Neural-network predictions for known or invented materials (not first-principles results)

| crystal | symmetry | functional | result |
|---|---|---|---|
| monoclinic VCs2SeO2 | #12 | ML-r²SCAN+rVV10 shifted to the HSE06 gap | refractive index at 589 nm 1.99 |
| orthorhombic Ga50In5Cr7Mg14 | #67 | ML-DFT-r2SCAN | interband ε2 (5 eV) 4.91 |
| cubic Fe4CdCaO8 | #216 | ML-r²SCAN+U shifted to the HSE06 gap | Abbe number 15.5 |
| cubic Pd5AgNiCo4Ga2 | #216 | ML-DFT-r2SCAN | interband ε2 (2 eV) 18.0 |